Estimated by a model fitted to DFT

hexagonal VB2(10-11) on orthorhombic Nb3B4(101); estimated r2SCAN+rVV10; ideal work of separation: 3.7 J/m2
rhombohedral LiPb(11-20) on orthorhombic Zn2PN3(100); estimated r2SCAN+rVV10 (remark: this method failed a lab check: work of separation); ideal work of separation: 0.96 J/m2
cubic HfN(100) on cubic ErMg(111); estimated r2SCAN+rVV10; ideal work of separation: 2.12 J/m2
tetragonal Pa(101) on tetragonal SnO2(101); estimated r2SCAN+rVV10 (remark: this method failed a lab check: work of separation); ideal work of separation: 6.79 J/m2
R-3m Ti5Al2C3(0001) on P-3m1 Ta2C(10-10); estimated r2SCAN+rVV10; ideal work of separation: 5.84 J/m2
Cmcm Zr3AlN(021) on P42/mnm GeO2(110); estimated r2SCAN+rVV10 (remark: this method failed a lab check: work of separation); ideal work of separation: 3.28 J/m2
cubic Al(100) on rhombohedral BaSiF6(11-20); estimated r2SCAN+rVV10 (remark: this method failed a lab check: work of separation); ideal work of separation: 0.23 J/m2
Ibam V6Si5(010) on Pbca HfO2(010); estimated r2SCAN+rVV10 (remark: this method failed a lab check: work of separation); ideal work of separation: 2.27 J/m2
cubic K3OI(100) on rhombohedral LaAlO3(01-12); estimated r2SCAN+rVV10; ideal work of separation: 1.71 J/m2
P63/mmc Zr(10-11) on Pnma YScO3(001); estimated r2SCAN+rVV10 (remark: this method failed a lab check: work of separation); ideal work of separation: 2.36 J/m2
orthorhombic SrZrO3(001) on hexagonal WSe2(0001); estimated r2SCAN+rVV10; ideal work of separation: 0.38 J/m2
rhombohedral PtCoO2(01-12) on tetragonal TbVO4(100); estimated r2SCAN+rVV10 (remark: this method failed a lab check: work of separation); ideal work of separation: 1.21 J/m2
cubic NiSi2(111) on tetragonal TeO2(110); estimated r2SCAN+rVV10 (remark: this method failed a lab check: work of separation); ideal work of separation: 1.56 J/m2
hexagonal Nd(0001) on triclinic Fe3Al2Si3(001); estimated r2SCAN+rVV10 (remark: this method failed a lab check: work of separation); ideal work of separation: 2.99 J/m2
CuZn(110)/α-cristobalite-structured SiO2(111); estimated r2SCAN+rVV10 (remark: this method failed a lab check: a work of adhesion's change between two substrates); ideal work of separation: 0.58 J/m2
tetragonal Hf2Si(101) on cubic Na(110); estimated r2SCAN+rVV10; ideal work of separation: 1.01 J/m2
cubic SnTe(110) on monoclinic BaBiO3(010); estimated r2SCAN+rVV10; ideal work of separation: 0.92 J/m2
F-43m Li2AgSb(110) on I-42d AgInS2(110); estimated r2SCAN+rVV10; ideal work of separation: 0.91 J/m2
trigonal Pr2O3(01-11) on tetragonal Bi2O2Te(101); estimated r2SCAN+rVV10; ideal work of separation: 1.11 J/m2
hexagonal Cd(10-10) on orthorhombic Pd7Se4(010); estimated r2SCAN+rVV10; ideal work of separation: 2.09 J/m2
orthorhombic IrSi(010) on cubic AlSb(110); estimated r2SCAN+rVV10 (remark: this method failed a lab check: work of separation); ideal work of separation: 1.98 J/m2
cubic SrMg(100) on cubic MgSe2(100); estimated r2SCAN+rVV10 (remark: this method failed a lab check: work of separation); ideal work of separation: 3.32 J/m2
rhombohedral LiPb(01-12) on rhombohedral NiS(02-21); estimated r2SCAN+rVV10; ideal work of separation: 1.35 J/m2
Cmc21 Ca3Ti2O7(100) on P21/c Ca3WO6(010); estimated r2SCAN+rVV10; ideal work of separation: 1.07 J/m2